Estimated by a model fitted to DFT

C2/m Sr2Ru3O10(10-1) on P42/mnm MoO2(001) / ML-r2SCAN+rVV10 / work of separation per unit area 2.37 J m⁻²
Fm-3m TaN(100) on P63/mmc Zr(0001) / ML-r2SCAN+rVV10 / work of separation per unit area 3.8 J m⁻²
Zn(0001)/Co-terminated CoSi(111) (FeSi structure) / ML-r2SCAN+rVV10 (remark: this method has passed no lab check, and failed one on pairs that react) / interface separation energy 2.05 J m⁻²
LaPt₂(110)/Pt(111) interface / ML-r2SCAN+rVV10 / work of separation per unit area 3.73 J m⁻²
VNi₃(112)/CaAgAs(10-10) interface / ML-r2SCAN+rVV10 (remark: this method failed a lab check: work of separation) / work of separation per unit area 2.76 J m⁻²
Cu₂SnTe₃(121)/monoclinic MoO₂(010) interface / ML-r2SCAN+rVV10 / work of separation per unit area 0.6 J m⁻²
Ti₅Al₂C₃(0001)/Cu₂GeTe₃(101) interface / ML-r2SCAN+rVV10 / work of separation per unit area 2.93 J m⁻²
TiB₂(10-11)/RuAl₂(001) interface / ML-r2SCAN+rVV10 (remark: this method failed a lab check: work of separation) / work of separation per unit area 3.21 J m⁻²
ZnO(10-10)/SrTe(100) interface / ML-r2SCAN+rVV10 / work of separation per unit area 0.89 J m⁻²
Ga(111)/Ni₃Sn₄(001) interface / ML-r2SCAN+rVV10 / work of separation per unit area 1.71 J m⁻²
Pm-3m HoRh(110) on Pnma Ca3SiO(100) / ML-r2SCAN+rVV10 (remark: this method failed a lab check: work of separation) / work of separation per unit area 1.29 J m⁻²
LiPd(10-11)/Zr₂Ni(211) interface / ML-r2SCAN+rVV10 / work of separation per unit area 2.85 J m⁻²